These calculated values have been blurred a little, so none is exact

The N_O-Ti_Zr pair in monoclinic ZrO2 was studied in approximate HSE06 (remark: the host may rearrange around N_O(+3)), where its energy gain upon N_O(+3) + Ti_Zr(0) → N_O–Ti_Zr(+3) equals 0.99 eV.
Within approximate HSE06, the first-neighbour pair formed by Zr on the Hf sublattice and the Sc-on-Hf substitution in o-HfO2 (Pca21) is found to have a binding energy (positive if they attract) (Sc_Hf(-1) + Zr_Hf(0) → Sc_Hf–Zr_Hf(-1)) of -0.18 eV.
The Pt_Si-Te_Si pair in silicon was studied in approximate HSE06, where its charge-neutral pair binding energy equals 1.68 eV.
The nearest-neighbour pair of La occupying one Hf site and B at a site normally held by Si in HfSiO4 (I41/amd) was studied in approximate HSE06, where its binding energy with the Fermi level at the conduction band's bottom equals -0.14 eV.